Machine-learning estimates, not calculations

Compound	Space group	System	Theory	Result
4H-SiC	-	nearest-neighbour configuration of the Ge-on-Si substitution and one Se atom in place of a host Si atom	estimated HSE06	neutral binding energy 0 eV
monoclinic HfO2	P21/c	Ta_Hf substitutional defect and one W atom in place of a host Hf atom on neighbouring sites	surrogate HSE06	binding energy (positive if they attract) (Fermi level at the conduction band's bottom) -0.13 eV